Learned estimates of DFT results for known or invented materials (not calculations)

Within ML-HSE, WMg₃O₆ (R-3) is found to have a high-frequency dielectric constant of 3.66. ZrZnF₆ (R-3) was studied in ML-r²SCAN, where its high-frequency dielectric constant equals 2.23. YNaSiS₄ (P2₁) was studied in ML-r²SCAN, where its high-frequency dielectric constant equals 4.54. GeC₆P₂H₁₈Br₄ (P2₁/c) was studied in ML-r²SCAN, where its optical dielectric constant calculated with r2SCAN equals 3.26. Mo₂Nb₂O₁₁ (C2/m) was studied in ML-HSE, where its high-frequency dielectric constant equals 4.68. Sn₃Hf₃Cs₂Se₁₀ (Cm) was studied in ML-r²SCAN, where its high-frequency dielectric constant equals 8.1. Mg2In3GaSe8 (P1) was studied in ML-r2SCAN and r2SCAN+rVV10, where its high-frequency dielectric constant equals 6.04. Zn₂GeS₄ (I-42m) was studied in ML-r²SCAN, where its high-frequency dielectric constant equals 5.37. Sn₆Tl₆CdCs₆ (R-3) was studied in ML-r²SCAN, where its optical dielectric constant calculated with r2SCAN equals 11.3. Within ML-HSE, BiLu₃O₆ (R-3) is found to have a high-frequency dielectric constant of 4.28. BeSi₂S (R3m) was studied in ML-r²SCAN, where its high-frequency dielectric constant equals 8.5. SrB₂O₃F₂ (P-1) was studied in ML-r²SCAN, where its high-frequency dielectric constant equals 2.37.